| compound | symmetry | system | theory | remark | formation energy with Fermi level at valence band top (charge -1) [eV] |
|---|---|---|---|---|---|
| Al2Cu2TeSe3 | C2, No. 5 | N_Te center, at the chemical potential limit most favorable to the defect | ML-r2SCAN with HSE06 band edges | further charges may be stable | 3.11 |